Estimates from a network trained on simulations for known or invented materials (not calculations).

With ML-DFT (r2SCAN), we obtain for La2Ge12MoRh (P4/mmm) a G of 46.4 GPa.
Calculations on CaPd4Ga6 (P-6m2) with ML-DFT (r2SCAN) yield a G of 28.9 GPa.